Output of a DFT surrogate for materials that may not exist (not simulated directly).

Rb₂InPuI₆ [#146] was studied in ML-r²SCAN+rVV10 shifted to the HSE06 gap, where its predicted optical absorption onset relative to Eg equals 0.131 eV.
Tl2CdBrCl3 [Amm2] was studied in ML-r²SCAN+rVV10, where its E_coh equals 2.86 eV/atom.
Sr₃TaN₃Cl₂ [#185] was studied in ML-r²SCAN shifted to the HSE06 gap, where its ordinary-ray index of refraction at a wavelength of 589 nm equals 2.17.
Mn₂HfPbO₆ [#146] was studied in ML-r²SCAN+U shifted to the HSE06 gap, where its η_max of an ideal 0.5 μm thick solar cell (direct transitions only) equals 7.0 %.
BaPdAgSn₂ [#129] was studied in ML-r²SCAN+rVV10, where its maximum plasma frequency equals 5.12 eV.
Within ML-r²SCAN, Sr₄HfZrO₈ [#1] is found to have a volume of 15.2 Å3/atom.
ZrTi3O8 [P-4] (at 300 K) was studied in ML-r²SCAN, where its four-phonon percentage of the total scattering rate of heat-carrying phonons equals 10.4.
Within ML-r²SCAN shifted to the HSE06 gap, K2PbTe3O12 [R-3m] is found to have a η_max of an ideal 0.5 μm thick solar cell (direct transitions only) of 2.5 %.